Estimates for ideal, clean interfaces

When Ag(111) on PbWO4(001) (scheelite structure) is calculated with ML-predicted r2SCAN+rVV10 (remark: this method failed a lab check: a work of adhesion's change between two substrates), the work of separation W_sep is 0.58 J/m2.
When a PrScO3(100)/AlP(110) stack is calculated with ML-predicted r2SCAN+rVV10, the work of separation W_sep is 1.91 J/m2.
We ran ML-predicted r2SCAN+rVV10 on a Ni3Se2(01-12)/CuAu(001) stack and found that its work of separation W_sep is 1.92 J/m2.
We ran ML-predicted r2SCAN+rVV10 on a GeS(100)/CdAs2O6(10-11) stack and found that its work of separation W_sep is 0.37 J/m2.
We ran ML-predicted r2SCAN+rVV10 on P63/mmc Ho(0001) on Pmmn Ag3Sn(001) and found that its work of separation W_sep is 2.53 J/m2.
We ran ML-predicted r2SCAN+rVV10 on a CuS(0001)/Pd3Sn(111) stack and found that its work of separation W_sep is 1.66 J/m2.
When a SrTl(100)/YSF(0001) stack is calculated with ML-predicted r2SCAN+rVV10 (remark: this method failed a lab check: work of separation), the work of separation W_sep is 1.21 J/m2.
When a hexagonal Co(10-11)/HoMg(110) stack is calculated with ML-predicted r2SCAN+rVV10, the work of separation W_sep is 3.29 J/m2.